Surrogate-model predictions

Formula & Method & Interfacial work of separation [J/m²] \\
\hline
Pnma SrNbO3(101) on Pm-3m ZrRh3(100) & ML-estimated r²SCAN+rVV10 & 3.36 \\